According to ML-r²SCAN, Sr₁₂Hf₆Zr₅TiO₃₆ in P-3m1 has a static dielectric constant of 58.8. At the ML-r²SCAN level, W₃Ta/amorphous ZrO₂, with 7 O/nm² at the interface (remark: a learned potential made the glass; this method failed a lab check) shows an effective work function of 4.15 eV. According to ML-r²SCAN+rVV10, HfO₂ (010) (Pbca) on Lu₂O₃ (100) (Ia-3) (remark: this method failed a lab check) has a work of separation of 2.18 J/m². At the ML-r²SCAN level, Pd₅Bi in Cmme shows an estimated band gap of 0.00 eV. According to ML-r²SCAN, glassy Si₂₅.₅Al₇Y₂.₄O₆₅.₁ (remark: a learned potential made the glass) has a formation energy of -3.00 eV/atom. According to ML-r²SCAN+rVV10, the (0001) surface of CdSe2 in P-3m1 has a work function of 5.73 eV. According to ML-PBEsol+U, V₂HfO₅ in Fddd has a static dielectric constant of 17.3. At the ML-r²SCAN+rVV10 and HSE06 level, ZnS₂O₆Cl₂ in P-1 shows a static dielectric constant of 4.89. At the ML-HSE06 level, amorphous Ge62Ta30Al8 oxynitride with 35% N (remark: a learned potential made the glass) shows an estimated gap with tail states of 3.38 eV. According to ML-PBEsol, Hf₅Zr₂N₂ in C2/m has a shear modulus of 65 GPa. At the ML-r²SCAN+rVV10 level, Cs3Rb2Ag5S5 in Pm shows a bulk modulus of 19.5 GPa. According to ML-r²SCAN, the (1 1 0) face of Sr₃Sc₂Zr₃O₁₂ in Ia-3d has a surface energy of 1.46 J/m2. At the ML-r²SCAN level, CrSi2Ni8MoAs3 in P63/mmc shows a shear modulus of 76 GPa. At the ML-r²SCAN+U level, SrGa₄O₇ in Amm2 shows a bulk modulus of 79 GPa. According to ML-r²SCAN, AlTa3N6 in P21/m has a bulk modulus of 259 GPa. At the ML-HSE06+SOC level, AlAs0.875P0.125/Zn0.0625Cd0.9375S on Ge(110) (remark: this method failed a lab check) shows a hole barrier from the first layer into the second of 0.94 eV. According to ML-r²SCAN, La2PdGe2 in I41md has a phonon-limited resistivity at 300 K of 141 μΩ cm. At the ML-r²SCAN+rVV10 level, the (1 1 0) face of AgTeSe₂ in P4/mmm shows a surface energy of 0.34 J/m2. According to ML-HSE06, C₄H₁₂GaNO in P2₁/c has an estimated band gap of 6.30 eV. According to ML-GW (G₀W₀@r²SCAN), LiSbS₂O in P2₁2₁2₁ has an estimated band gap of 2.97 eV. According to ML-r²SCAN, LaNiP₂ in Cmcm has a shear modulus of 64 GPa. According to ML-r²SCAN, ScCu2Ga on Si(001), with segregated As has an interface energy of 0.33 J/m². According to ML-r²SCAN+rVV10, Cs₄Rb₂Y₂Sn₂Te₁₀S in P1 has a hole mass of 1.69 m_e. At the ML-r²SCAN+rVV10 level, amorphous Zr43Al31Hf26 oxynitride with 28% N (remark: a learned potential made the glass) shows a formation energy of -2.95 eV/atom. At the ML-r²SCAN level, K₂In₂MnO₆ in C2/m shows a formation energy of -1.88 eV/atom. According to ML-r²SCAN, the (1 0 -1) face of LaMoBO₆ in P2₁/c has a surface energy of 0.55 J/m2. According to ML-r²SCAN, Mg₃Zr₃GeO₁₁ in R32 (remark: without LO-TO splitting) has a highest zone-center phonon frequency of 737 cm-1. At the ML-r²SCAN level, crystalline Ti₃W/amorphous Al₂O₃ (remark: a learned potential made the glass) shows a unrelaxed work of separation of 4.09 J/m². At the ML-r²SCAN level, the (0001) face of NaInP in P-3m1 shows an ionization energy of 2.42 eV. According to ML-r²SCAN, the vanadium–sulfur anti-site defect pair in TaV₂₁S₉ in C2/m (charge: 0) has an energy to exchange two nearby atoms of 2.26 eV. According to ML-r²SCAN+rVV10, the (010) surface of Pd3Ge2 in Cmcm has a work function of 4.72 eV. At the ML-r²SCAN+rVV10 level, IrGe (011) (Pnma) on Ar (100) (Fm-3m) (remark: this method failed a lab check) shows a work of separation of 0.13 J/m².